A fitted model's guesses for known or invented materials:

We ran ML-RPBE on the (11-20) surface of Sc$_{3}$Mo$_{2}$ [No. 166] and found that its DFT-RPBE adsorption energy E$_{ads}$ of Cl is -2.77 eV.
When the (010) surface of Y$_{4}$ZnO$_{9}$ [No. 13] is calculated with an ML model of the study of adsorption in HSE06+D4 (starting from r2SCAN's structures), the H adsorption energy (HSE06+D4) is -0.94 eV.
We ran ML-RPBE on the (111) surface of Nb$_{2}$V$_{3}$O$_{12}$ [No. 60] and found that its RPBE adsorption energy of CO is -0.60 eV.
We ran ML-DFT-r2SCAN on the (151) surface of Hf$_{3}$As$_{2}$Ge [No. 63] and found that its adsorption energy E$_{ads}$ of H at the r2SCAN level is -0.83 eV.
When the (001) surface of TiPdCu [Pnma] is calculated with ML-DFT-r2SCAN, the adsorption energy E$_{ads}$ of F at the r2SCAN level is -1.85 eV.
We ran ML-DFT-r2SCAN on the (001) surface of Sc$_{2}$Mo$_{4}$Zn$_{3}$C$_{3}$ [No. 15] and found that its adsorption energy E$_{ads}$ of Cl at the r2SCAN level is -2.47 eV.
We ran ML-DFT-r2SCAN on the (104) surface of Al$_{4}$Zn$_{3}$Si [No. 123] and found that its adsorption energy E$_{ads}$ of H at the r2SCAN level is -0.06 eV.
We ran ML-DFT-r2SCAN on the (10-10) surface of Zr$_{2}$Al$_{6}$Ge$_{4}$Mo$_{3}$ [No. 187] and found that its adsorption energy E$_{ads}$ of F at the r2SCAN level is -2.03 eV.
We ran an ML model of the study of adsorption in HSE06+D4 (starting from r2SCAN's structures) on the (201) surface of NbSbRh$_{2}$O$_{8}$ [No. 55] and found that its H adsorption energy (HSE06+D4) is -1.78 eV.
We ran ML-DFT-r2SCAN on the (0001) surface of Ca$_{2}$PdMg [No. 160] and found that its adsorption energy E$_{ads}$ of H at the r2SCAN level is -0.62 eV.
When the (110) surface of Ga$_{2}$PtAg [No. 123] is calculated with ML-DFT-r2SCAN, the adsorption energy of OH calculated with the r²SCAN functional is -0.23 eV.
We ran ML-DFT-r2SCAN on the (010) surface of MnGeBO$_{5}$ [No. 58] and found that its adsorption energy E$_{ads}$ of H at the r2SCAN level is -0.29 eV.
We ran ML-RPBE on the (001) surface of TaCoMn$_{2}$ [No. 59] and found that its DFT-RPBE adsorption energy E$_{ads}$ of N is -1.40 eV.
When the (10-14) surface of Mg$_{2}$BiSe [No. 166] is calculated with an ML model of the study of adsorption in HSE06+D4 (starting from r2SCAN's structures), the NH$_{3}$ adsorption energy (HSE06+D4) is -0.89 eV.
We ran an ML model of the study of adsorption in HSE06+D4 (starting from r2SCAN's structures) on the (10-10) surface of LaIn$_{2}$ [No. 191] and found that its O adsorption energy (HSE06+D4) is -2.09 eV.
We ran ML-DFT-r2SCAN on the (012) surface of ScCoGeRh2 [Pmm2] and found that its adsorption energy of NH$_{3}$ calculated with the r²SCAN functional is -1.19 eV.
When the (121) surface of Rb$_{3}$Cd$_{4}$Sn$_{4}$ [No. 71] is calculated with an ML model of the study of adsorption in HSE06 (starting from r2SCAN's structures), the H adsorption energy (HSE06) is -0.06 eV.
When the (113) surface of TiPd$_{9}$Hf$_{2}$ [No. 123] is calculated with ML-RPBE, the DFT-RPBE adsorption energy E$_{ads}$ of H is -0.52 eV.
When the (110) surface of PtO2 [Pnnm] is calculated with ML-RPBE, the RPBE adsorption energy of OOH is 3.85 eV.
We ran ML-RPBE on the (114) surface of Ta$_{7}$B$_{2}$C$_{6}$ [No. 71] and found that its DFT-RPBE adsorption energy E$_{ads}$ of S is -1.31 eV.
We ran an ML model of the study of adsorption in HSE06+D4 (starting from r2SCAN's structures) on the (001) surface of GdZnAlO4 [C2/m] and found that its F adsorption energy (HSE06+D4) is 1.38 eV.
We ran an ML model of the study of adsorption in HSE06+D4 (starting from r2SCAN's structures) on the (111) surface of HfIr3 [Pm-3m] and found that its Cl adsorption energy (HSE06+D4) is -1.99 eV.
When the (210) surface of cementite-type tricobalt carbide is calculated with ML-RPBE, the RPBE adsorption energy of HCOO is -1.13 eV.
We ran ML-RPBE on the (010) surface of Sc$_{7}$Pd$_{35}$Te$_{12}$ [No. 65] and found that its DFT-RPBE adsorption energy E$_{ads}$ of N is 2.05 eV.